Surrogate-model predictions

Compound	Theory	Work of separation [J/m²]
P21/c Ba3P14(010) on Pna21 MgGeN2(100)	ML-predicted r2SCAN+rVV10	1.03
Sr2NBr(10-14) on a Sr2Nb2O7(010) substrate	ML-predicted r2SCAN+rVV10	0.96
Cu6Sn5(100) on a RuAl(110) substrate	ML-predicted r2SCAN+rVV10	2.93
I4/mcm W5Si3(110) on I4/mmm HfH2(101)	ML-predicted r2SCAN+rVV10	3.3